Approximate values: calculated results with some random noise added.

For the valence-band offset (HfNCl minus MgI2) of a vertical MgI2/HfNCl heterostructure of monolayers (remark: this method failed a lab check: barrier for holes), approximate r2SCAN+rVV10 with HSE06 band edges yields -0.33 eV.
Within approximate r2SCAN meta-GGA, the segregation energy from bulk GaAs for Zn_Al or Zn_Ga at the Al0.25Ga0.75As/GaAs(001) interface (at a coverage of 1.56 × 10¹⁴ atoms cm⁻²) comes to 0.01 eV.
As for a complex of a Sc-for-Hf substitution and a Ta-for-Hf substitution in ordered Hf0.5Zr0.5O2 (Pc, no. 7, chemically ordered alloy), the binding energy E_b (Sc_Hf⁰ + Ta_Hf⁺¹ -> (Sc_Hf–Ta_Hf)⁺¹, > 0 is attractive) with approximate r2SCAN meta-GGA comes out at about 0.20 eV.
The solute segregation energy at the strongest trapping site for Cd solute in hcp Co at 400 K, according to approximate r2SCAN meta-GGA, is about -0.89 eV.
The approximate HSE06 hybrid DFT data give the binding energy E_b (neutral defects, > 0 is attractive) for a complex of a C antisite on the Si site and a P-for-Si substitution in 4H-silicon carbide (P63mc, no. 186) as about 0.48 eV.
For F interstitial migration in carbon (C) (Fd-3m, no. 227, diamond-cubic, 1+ charge state) (remark: The program warned of excitonic_instability at the lowest form or on the highest hop, so an electronic state may not be the lowest; At the highest saddle the closed shell isn't the lowest electronic state; If the spin changes on the way, to 2 unpaired electrons, the barrier in HSE06 could be as low as 4.49 eV), the migration barrier for 3D diffusion at the approximate HSE06 hybrid DFT level of theory is 4.47 eV.
The short answer is that the approximate r2SCAN meta-GGA upper limit of the migration energy for three-dimensional diffusion for migration of the Hf_La–V_La pair in lanthana (La2O3) (P-3m1, no. 164, hexagonal, 2- charge state) is 3.19 eV.
This section concerns a complex of a Si-for-In substitution and a Zn-for-Ga substitution in CuAu-I ordered In0.5Ga0.5As (chemically ordered alloy), whose binding energy E_b (Si_In⁺¹ + Zn_Ga⁻¹ -> (Si_In–Zn_Ga)⁰, > 0 is attractive) in approximate r2SCAN meta-GGA is about 0.02 eV.
Going by approximate HSE06 hybrid DFT, the binding energy E_b (neutral defects, > 0 is attractive) for Se on Si's site next to interstitial H in diamond cubic Si (Fd-3m) should be 2.01 eV.
Estimated ε(+1/0) − E_v for a complex of a N antisite on the O site and an O antisite on the N site in sinoite (disilicon dinitride oxide) (approximate r2SCAN meta-GGA): about 0.26 eV.
For migration of the Ga_Nb–V_Nb pair in niobium metal (Nb), the formation energy of a vacancy expected from approximate r2SCAN meta-GGA is 2.54 eV.
Approximate r2SCAN meta-GGA | migration of the Ti_Cu–V_Cu pair in copper (Cu) | formation energy of a vacancy | about 0.7 eV
If approximate dielectric-dependent hybrid + spin-orbit coupling is used for the interface of β-Al1.5In0.5O3 with β-Al0.75Ga1.25O3 on β-Ga2O3(001), the resulting conduction-band offset (β-Al0.75Ga1.25O3 minus β-Al1.5In0.5O3) is about -0.19 eV.
The value we adopt for the approximate r2SCAN+rVV10 interfacial cleavage energy of the PbF2(111) (fluorite type)–Ir(111) interface (remark: this method failed a lab check: a work of adhesion's change between two substrates) is 1.2 J m⁻².
Evaluating the transfer energy from bulk Si to bulk Si0.5Ge0.5 for the Li interstitial at the interface between Si0.5Ge0.5 and the Si(001) substrate (at a coverage of 1.69 × 10¹⁴ atoms cm⁻²) (remark: the alloy is an ordered stand-in) with approximate r2SCAN meta-GGA gives -0.05 eV.
At the approximate HSE06 + spin-orbit coupling level, the valence-band offset (GaAs minus In0.0625Al0.5625Ga0.375As0.3125P0.6875) for the interface of GaAs with In0.0625Al0.5625Ga0.375As0.3125P0.6875 on GaAs(001) is about 0.9 eV.
